MnRuO3 (C2/m) by ML-r²SCAN+rVV10 => predicted smallest direct gap 0.38 eV